# Values estimated by a neural network for materials that may not exist (not first-principles results)

We ran ML-r2SCAN with HSE06 band edges on a Hf5Ge3 contact on 6H-SiC (0001) (remark: this method failed a lab check) and found that its Schottky barrier to the conduction band is 0.7 eV.

We ran ML-r2SCAN with HSE06 band edges on a CoGa3 contact on Ge (110) (remark: this method failed a lab check) and found that its Schottky barrier to the conduction band is 0.6 eV.

We ran ML-r2SCAN with HSE06 band edges on an AuGa contact on ZnTe (110) (remark: this method failed a lab check) and found that its Schottky barrier to the conduction band is 1.2 eV.

We ran ML-r2SCAN with HSE06 band edges on an ErSi contact on 4H-SiC (000-1) (remark: this method failed a lab check; 4f levels left out) and found that its Schottky barrier to the conduction band is 2.2 eV.

We ran ML-r2SCAN with HSE06 band edges on a NbRh3 contact on ZnTe (110) (remark: this method failed a lab check) and found that its Schottky barrier to the conduction band is 1.1 eV.

We ran ML-r2SCAN with HSE06 band edges on a HfAl3 contact on Si (001) (remark: this method failed a lab check) and found that its Schottky barrier to the conduction band is 0.3 eV.

We ran ML-r2SCAN with HSE06 band edges on Au3Cu on InGaAs2(001) (remark: this method failed a lab check) and found that its Schottky barrier to the conduction band is 0.1 eV.

When a FePt contact on In2AsP (110) is calculated with ML-r2SCAN with HSE06 band edges (remark: this method failed a lab check), the Schottky barrier to the conduction band is 0.0 eV.

When an Au5Sn contact on GaSb (110) is calculated with ML-r2SCAN with HSE06 band edges (remark: this method failed a lab check), the Schottky barrier to the conduction band is 0.5 eV.

When a NiAs contact on N-terminated diamond (001) is calculated with ML-r2SCAN with HSE06 band edges (remark: this method failed a lab check), the Schottky barrier to the conduction band is 3.1 eV.

We ran ML-r2SCAN with HSE06 band edges on a VRh3 contact on GaN (000-1) (remark: this method failed a lab check) and found that its Schottky barrier to the conduction band is 1.1 eV.

We ran ML-r2SCAN with HSE06 band edges on a ZrPd3 contact on 3C-SiC (110) (remark: this method failed a lab check) and found that its Schottky barrier to the conduction band is 0.6 eV.